Estimates for ideal, clean interfaces

tetragonal V3B2(100)/cubic ZnS(110) interface by ML-predicted r2SCAN+rVV10 (remark: this method failed a lab check: work of separation) → work of interfacial separation 2.25 J/m²
monoclinic Nb6C5(11-1)/trigonal Ta2C(0001) interface by ML-predicted r2SCAN+rVV10 → work of interfacial separation 4.25 J/m²
P63/mmc Ru(0001) on P63/mmc Os(10-10) by ML-predicted r2SCAN+rVV10 → work of interfacial separation 5.65 J/m²
Pt(111) on NiGe(210) (MnP structure) by ML-predicted r2SCAN+rVV10 (remark: this method has passed no lab check, and failed one on pairs that react) → work of separation (WoS) 3.38 J/m²
Ir(001)/Al-terminated AlB2(0001) by ML-predicted r2SCAN+rVV10 (remark: this method has passed no lab check, and failed one on pairs that react) → work of separation (WoS) 6.18 J/m²
rutile-type IrO2(110)/face-centered cubic Pd(100) interface by ML-predicted r2SCAN+rVV10 → work of interfacial separation 2.33 J/m²
F-43m CdS(111)A on P-3m1 Ge2As2Te5(0001) by ML-predicted r2SCAN+rVV10 → work of interfacial separation 0.32 J/m²
Pm-3m PdCu3(100) on F-43m BN(100) by ML-predicted r2SCAN+rVV10 (remark: this method failed a lab check: work of separation) → work of interfacial separation 2.55 J/m²
α-CaF2(110)/orthorhombic perovskite NdGaO3(001) interface by ML-predicted r2SCAN+rVV10 → work of interfacial separation 1.26 J/m²
rhombohedral Ca2PI(0001)/rhombohedral RbSmSe2(0001) interface by ML-predicted r2SCAN+rVV10 → work of interfacial separation 0.24 J/m²
P6/mmm NbB2(0001) on P4/nmm LaOF(101) by ML-predicted r2SCAN+rVV10 (remark: this method failed a lab check: work of separation) → work of interfacial separation 1.4 J/m²
hexagonal Nb3Se4(10-10)/orthorhombic Cu2SnTe3(010) interface by ML-predicted r2SCAN+rVV10 → work of interfacial separation 0.93 J/m²
NaCl-type TbAs(100)/cubic LaSb(100) interface by ML-predicted r2SCAN+rVV10 → work of interfacial separation 0.94 J/m²
orthorhombic Zr3AlN(001)/body-centered cubic W(111) interface by ML-predicted r2SCAN+rVV10 → work of interfacial separation 3.93 J/m²
Pm-3m VIr3(100) on P6/mmm LaZn5(0001) by ML-predicted r2SCAN+rVV10 → work of interfacial separation 4.47 J/m²
chalcopyrite AgAlTe2(101)/cubic C(110) interface by ML-predicted r2SCAN+rVV10 → work of interfacial separation 1.9 J/m²
Pt(001)/NaF(110) by ML-predicted r2SCAN+rVV10 (remark: this method failed a lab check: a work of adhesion's change between two substrates) → work of separation (WoS) 0.66 J/m²
Pm-3m NbRh3(110) on I4/mcm Co2B(101) by ML-predicted r2SCAN+rVV10 → work of interfacial separation 4.76 J/m²
β-Ta2N(10-10)/orthorhombic Y3Ge5(011) interface by ML-predicted r2SCAN+rVV10 → work of interfacial separation 2.98 J/m²
body-centered cubic W(110)/orthorhombic Ag5SbS4(010) interface by ML-predicted r2SCAN+rVV10 (remark: this method failed a lab check: work of separation) → work of interfacial separation 3.12 J/m²
tetragonal Pd4S(100)/hexagonal Nb3Te4(10-10) interface by ML-predicted r2SCAN+rVV10 → work of interfacial separation 1.98 J/m²
Pmc21 AlInN2(100) [wurtzite (11-20)] on P21/m ZrSe3(001) by ML-predicted r2SCAN+rVV10 → work of interfacial separation 0.47 J/m²
tetragonal HfSiS(001)/orthorhombic Sb2S3(100) interface by ML-predicted r2SCAN+rVV10 (remark: this method failed a lab check: work of separation) → work of interfacial separation 0.31 J/m²
half-Heusler YPtSb(100)/tetragonal AgLaOS(001) interface by ML-predicted r2SCAN+rVV10 → work of interfacial separation 1.74 J/m²
trigonal La2O3(01-11)/rhombohedral RbTmS2(0001) interface by ML-predicted r2SCAN+rVV10 → work of interfacial separation 0.28 J/m²
MgCu2-type ZrW2(111)/hexagonal La10Si8O3(10-10) interface by ML-predicted r2SCAN+rVV10 → work of interfacial separation 3.42 J/m²
cubic ScN(100)/cubic InAs(100) interface by ML-predicted r2SCAN+rVV10 → work of interfacial separation 0.92 J/m²
Pnma NiSi(001) on P42/mnm RuIn3(001) by ML-predicted r2SCAN+rVV10 (remark: this method failed a lab check: work of separation) → work of interfacial separation 2.42 J/m²
B2 TbZn(110)/tetragonal BaO2(001) interface by ML-predicted r2SCAN+rVV10 (remark: this method failed a lab check: work of separation) → work of interfacial separation 4.19 J/m²
Co(0001) on BaO-ended BaSnO3(001) (cubic perovskite structure) by ML-predicted r2SCAN+rVV10 (remark: this method failed a lab check: a work of adhesion's change between two substrates) → work of separation (WoS) 0.83 J/m²
Fd-3m LiGa(111) on P63mc Ru7B3(0001) by ML-predicted r2SCAN+rVV10 → work of interfacial separation 3.29 J/m²
hexagonal Ti2InN(0001)/rhombohedral NaHoS2(10-14) interface by ML-predicted r2SCAN+rVV10 (remark: this method failed a lab check: work of separation) → work of interfacial separation 1.88 J/m²